Surrogate-model predictions

ML-estimated HSE06 predicts that the (Nb_Ga–Fe_Ga) defect complex in wurtzite GaN (space group No. 186) (remark: shallow levels aren't counted) has a (0/−) charge transition level below the CBM of 0.14 eV.

ML-HSE06 predicts that the (N_O–B_Hf) defect complex in ferroelectric orthorhombic HfO2 (remark: shallow levels aren't counted) has a (3−/4−) charge transition level above the VBM of 5.72 eV.

ML-predicted HSE06 predicts that the (Mn_i–Y_Zr) defect complex in monoclinic ZrO2 (remark: shallow levels aren't counted) has a (0/−) charge transition level above the VBM of 3.7 eV.

ML-predicted HSE06 gives the (Ge_B–Be_B) defect complex in h-BN a pairing energy (Be_B^{-} + Ge_B^{+} → (Be_B-Ge_B)^{0}, positive = bound) of 1.12 eV.

ML-HSE06 gives As on Si's site next to interstitial Cr in α-quartz SiO2 (space group P3221) a pairing energy (neutral pair from neutral constituents, positive = bound) of 2.95 eV.

ML-HSE06 gives the (P_Si–Ge_Si) defect complex in diamond cubic Si (space group No. 227) a pairing energy (Fermi level at the conduction band minimum, positive = bound) of -0.01 eV.

surrogate HSE06 predicts that the (Te_O–As_O) defect complex in monoclinic Ga2O3 has a pairing energy (As_O^{0} + Te_O^{0} → (As_O-Te_O)^{0}, positive = bound) of 0.56 eV.

estimated HSE06 predicts that the (Fe_i–Mo_Ti) defect complex in anatase TiO2 has a pairing energy (Mo_Ti^{2+} + Fe_i^{+} → (Mo_Ti-Fe_i)^{3+}, positive = bound) of -0.25 eV.

estimated HSE06 predicts that a defect pair of silicon-site vanadium and silicon-site beryllium in 4H-SiC has a pairing energy (Fermi level at the conduction band minimum, positive = bound) of -0.84 eV.

surrogate r²SCAN gives oxygen-vacancy-assisted migration of oxygen-site carbon in GeO2 (space group No. 136) (rutile, q = +2) a migration barrier of 2.57 eV.

estimated HSE06 predicts that As on Al's site next to interstitial Cl in θ-Al2O3 (space group C2/m) (remark: shallow levels aren't counted) has a (−/3−) charge transition level above the VBM of 6.26 eV.

ML-predicted HSE06 gives Hf on Al's site next to In on Al's site in wurtzite AlN (space group P63mc) a pairing energy (Fermi level at the valence band maximum, positive = bound) of -0.02 eV.

ML-HSE06 predicts that the (Zn_Ge–In_Ge) defect complex in alpha-Ge has a pairing energy (Fermi level in the middle of the gap, positive = bound) of -0.64 eV.

ML-HSE06 predicts that As on Zn's site next to C on O's site in wurtzite ZnO (space group P63mc) has a pairing energy (As_Zn^{2+} + C_O^{0} → (As_Zn-C_O)^{2+}, positive = bound) of 2.05 eV.

ML-predicted r²SCAN predicts that sulfur interstitial migration in Si3N4 (space group No. 176) (β-phase, q = +2) has a migration barrier of 0.61 eV.

ML-predicted HSE06 gives the (Cr_i–Y_La) defect complex in hexagonal La2O3 (space group No. 164) a pairing energy (Fermi level in the middle of the gap, positive = bound) of 0.35 eV.